Estimates, from a fitted model

Columns: ML-estimated bandgap [eV]; ML-estimated enthalpy of formation ΔH_f [eV/atom]; ML-estimated nanoindentation hardness [GPa]
Ba3InLaS6: 2.94 -2.1 2.68
Br6Cs2InNa (Fm-3m): 3.54 -1.7 0.80
Zr0.96Ge0.04Se2: 1.08 -1.5 1.76
BrS7Sb5: 1.65 -0.33 0.82
Sr2ZnCu2S2O1.7Br0.3: 2.56 -1.7 3.69
Eu4La4MgMoS14: 1.36 -2.1 2.85
Ba2CsO10Ta3: 3.62 -3.2 7.5
GdLa5Mg2O11: 5.49 -3.6 7.3